Machine-learned estimates follow: all values approximate what the named method would give, and none is a calculation or measurement. Some random noise has been added.

Next is an extra O atom between lattice sites and one W atom in an interstitial position on neighbouring sites in HfO2 (Pca21), where surrogate HSE06 puts the binding energy (separated minus paired, all defects neutral) at 4.9 eV.
With the surrogate HSE06 functional, the pair stabilization energy (energy saved by combining two neutral defects into a neutral complex) for a single S interstitial next to substitutional Sr on the Si site in zircon, ZrSiO4 works out to 4.2 eV.
Question: For an extra H atom between lattice sites immediately neighbouring the Ba_Si substitutional defect in SiO2, what is the neutral-pair binding energy in surrogate HSE06? Answer: 6.9 eV.
Note that the surrogate HSE06 binding energy for the Ru_i defect in the first coordination shell of Sc at an interstitial site in ZrO2 (P21/c) (remark: all defects neutral) is about 0.7 eV.
For the neutral binding energy (referenced to the two isolated neutral defects, positive if pairing is favoured) of Ca at a site normally held by Zn and Sb substituting for S in adjacent positions in the zinc-blende ZnS lattice, surrogate HSE06 yields 0.1 eV.
Applied to the first-neighbour pair formed by an extra F atom between lattice sites and a single As atom replacing P in zinc-blende GaP, surrogate HSE06 gives the binding energy (separated minus paired, all defects neutral) as 0.82 eV.
Density functional theory with surrogate HSE06 puts the neutral-state binding energy for the Zr_i defect and the Ni interstitial in adjacent positions in the Si2N2O lattice at 2.0 eV.
Note on the 1NN complex of Si substituting for Ge with one La atom in place of a host Ge atom in rutile GeO2: pair dissociation energy (energy needed to split the neutral pair into isolated neutral defects) with surrogate HSE06 is 0.5 eV.
In surrogate HSE06, the binding energy (cost of moving the two defects far apart, all species neutral) associated with Sb on the C sublattice and Zr substituting for Si in adjacent positions in the 4H-SiC lattice is 0.14 eV.
Result for a single Pt interstitial adjacent to La on the Cu sublattice in cuprite Cu2O, surrogate HSE06 level, neutral-state binding energy: about 1.8 eV.
Result for a defect pair in θ-Al2O3 with one Fe atom in place of a host Al atom next to the O vacancy, surrogate HSE06 level, pair binding strength (energy by which the neutral pair lies below its separate neutral constituents): 1.2 eV.
Surrogate HSE06 | a single Na interstitial next to Hf at a site normally held by Si in Si3N4 | binding energy (drop in energy from two distant neutral defects to one neutral pair) | 0.7 eV
System: Cl on the N sublattice and the V_B defect side by side in cubic BN; functional: surrogate HSE06; binding energy (energy released when two neutral defects form a neutral pair): about 7.8 eV.
Density functional theory with surrogate HSE06 puts the binding energy (energy released when two neutral defects form a neutral pair) for the nearest-neighbour configuration of C at a site normally held by O and a single Hf atom replacing Ti in anatase TiO2 at about -0.47 eV.
The pair binding energy (energy of the isolated neutral defects minus that of the neutral pair) that surrogate HSE06 assigns to the nearest-neighbour pair of an extra Cr atom between lattice sites and one S atom in place of a host O atom in La2O3 (P-3m1) is 0.1 eV.
